Rough figures, taken from calculations and perturbed at random

At the approximate r2SCAN level, the interstitial As atom carrying total charge -1 in zinc-blende ZnSe (remark: In r2SCAN, at the highest saddle, a mostly filled level lies 0.18 eV above the host's conduction edge, so with that method's gap the defect may not hold this charge there) shows an activation energy for migration (in all three dimensions) of 0.9 eV.
At the approximate HSE06 level, a complex of Hf occupying one In site and F at an interstitial site at nearest-neighbour separation in crystalline InGaZnO4, with Ga and Zn ordered in rows (remark: Hf_In–F_i(+2) can rearrange into a lower defect; Hf_In–F_i can rearrange into a lower defect; F_i can rearrange into a lower defect) shows a Fermi-level-dependent binding energy at the valence band's top of -0.17 eV.
At the approximate HSE06 level, the N_P-V_In pair in zinc-blende InP (remark: N_P–v_In(+3) can rearrange into a lower defect; the host may rearrange around N_P–v_In(+3); N_P–v_In(+1) can rearrange into a lower defect; the host may rearrange around N_P–v_In(+1); N_P–v_In can rearrange into a lower defect) shows a ε(+3/+1) − E_V of 0.85 eV.
At the approximate HSE06 level, the nearest-neighbour pair of Lu substituting for Hf and Ta substituting for Hf in monoclinic HfO2 shows a neutral binding energy of 4.56 eV.
At the approximate HSE06 level, a complex of gold on the silicon site and a Li_i interstitial in silicon shows a transition level above valence band (-1/-2) of 0.97 eV.
According to approximate HSE06, a Cl_O substitution next to Zn at a Ga site in β-Ga2O3 has a E_B (neutral) of 3.7 eV.
According to approximate HSE06, the nearest-neighbour pair of the F-on-O substitution and La at a site normally held by Zr in zircon (ZrSiO4) has an equilibrium binding energy at the valence band's top of 0.22 eV.
According to approximate HSE06, the nearest-neighbour configuration of Cl at a site normally held by C and a vacancy on the C sublattice in 4H-SiC in P63mc (remark: Cl_C–v_C(0) has rearranged away from the named sites) has a binding energy with pair and constituents neutral of 2.82 eV.
At the approximate HSE06 level, the Ga_Mg-H_i pair in MgO in Fm-3m shows a location of ε(+2/0) above the valence band edge of 3.92 eV.
At the approximate HSE06 level, the nearest-neighbour pair of a single C atom replacing Si and Sn at a site normally held by Si in α-quartz SiO2 in P3221 shows a fixed-charge binding energy (q = 0) of 0.6 eV.
At the approximate HSE06 level, the N_i defect next to one Ga atom in place of a host Al atom in wurtzite AlN in P63mc shows a transition level above valence band (+3/+2) of 0.02 eV.
At the approximate HSE06 level, the As_Te-Ga_Cd complex in zinc-blende CdTe shows an energy gain upon As_Te(-1) + Ga_Cd(+1) → As_Te–Ga_Cd(0) of 0.7 eV.
At the approximate r2SCAN level, Si in interstitial configuration carrying total charge +4 in α-Al2O3 (remark: r2SCAN's barrier changed by +0.51 eV from the smaller supercell to the larger, so it may not be converged in the cell's size) shows a migration energy (in all three dimensions) of 3.05 eV.
According to approximate HSE06, Ti on Hf's site in zircon-type HfSiO4 has a position of the +1/0 level above the VBM of -0.25 eV.
At the approximate HSE06 level, F occupying one N site and the Mn-on-Ga substitution on neighbouring sites in wurtzite GaN in P63mc shows an energy released by the reaction F_N(+2) + Mn_Ga(-1) → F_N–Mn_Ga(+1) of 1.72 eV.
At the approximate HSE06 level, the Y_Ca substitutional defect next to a single Y atom replacing Ca in CaF2 in Fm-3m (remark: the host may rearrange around Y_Ca–Y_Ca(0); the host may rearrange around Y_Ca–Y_Ca(-1)) shows a transition level below conduction band (0/-1) of 1.26 eV.